Calculated results with some random noise added

{"formula": "monoclinic ZrO2", "sg": "P21/c", "case": "vacancy of Zr next to interstitial H", "xc": "approximate HSE", "remark": "the host may rearrange around v_Zr–H_i(+1); the host may rearrange around v_Zr–H_i(0)", "transition level above valence band (+1/0) [eV]": 1.48}
{"formula": "alpha-Al2O3", "sg": "R-3c", "case": "Ti on Al's site next to Y on Al's site", "xc": "approximate HSE", "transition level above valence band (+2/+1) [eV]": -0.15}
{"formula": "rutile germanium(IV) oxide", "case": "Sb_Ge-Hᵢ", "xc": "approximate HSE", "remark": "at or just beyond a band edge in HSE06", "transition level above valence band (+2/0) [eV]": 3.55}
{"formula": "hafnium zirconate", "sg": "Pc, monoclinic", "case": "C_O-V_O, ordered alloy structure", "xc": "approximate HSE", "remark": "the host may rearrange around C_O–v_O(+6); C_O–v_O(+6) may not be converged", "transition level above valence band (+6/+3) [eV]": 2.94}
{"formula": "4H-SiC", "sg": "P63mc", "case": "As on Si's site next to a vacancy of C", "xc": "approximate HSE", "remark": "at or just beyond a band edge in HSE06", "transition level above valence band (-1/-2) [eV]": 2.65}
{"formula": "zinc-blende boron monoarsenide", "case": "Si_B-Si_B", "xc": "approximate HSE", "transition level above valence band (+1/0) [eV]": 2.28}
{"formula": "monoclinic hafnium(IV) oxide", "case": "Lu_Hf defect", "xc": "approximate HSE", "transition level above valence band (+1/0) [eV]": 0.23}
{"formula": "rutile titanium(IV) oxide", "sg": "P4₂/mnm, tetragonal", "case": "Ga_Ti-V_O", "xc": "approximate HSE", "remark": "sensitive to the host's soft mode", "transition level above valence band (+2/+1) [eV]": 0.51}
{"formula": "α-quartz SiO2", "sg": "P3221", "case": "Hf on Si's site next to interstitial Cu", "xc": "approximate HSE", "transition level above valence band (+2/+1) [eV]": 1.04}
{"formula": "diamond cubic Si", "sg": "Fd-3m", "case": "Au on Si's site next to Sb on Si's site", "xc": "approximate HSE", "transition level above valence band (+1/0) [eV]": 0.17}
{"formula": "rutile tin(IV) oxide", "sg": "P4₂/mnm, tetragonal", "case": "F_O-Sb_Sn", "xc": "approximate HSE", "remark": "at or just beyond a band edge in HSE06", "transition level above valence band (+2/0) [eV]": 2.78}
{"formula": "tetragonal SrTiO3", "sg": "I4/mcm", "case": "Na on Sr's site next to Na on Sr's site", "xc": "approximate HSE", "remark": "sensitive to the host's soft mode; the perfect host can distort, which the reference lacks; the host may rearrange around Na_Sr–Na_Sr(0)", "transition level above valence band (0/-2) [eV]": 0.48}
{"formula": "CaF2", "sg": "Fm-3m", "case": "vacancy of Ca next to interstitial F", "xc": "approximate HSE", "transition level above valence band (0/-1) [eV]": 1.24}
{"formula": "carbon", "sg": "Fd3̄m, cubic", "case": "As_C-Be_C", "xc": "approximate HSE", "transition level above valence band (+1/0) [eV]": 1.74}
{"formula": "monoclinic gallium sesquioxide", "case": "In_Ga-Ti_Ga", "xc": "approximate HSE", "transition level above valence band (+1/0) [eV]": 2.7}
{"formula": "wurtzite GaN", "sg": "P63mc", "case": "Mn on Ga's site next to interstitial N", "xc": "approximate HSE", "transition level above valence band (0/-1) [eV]": 2.31}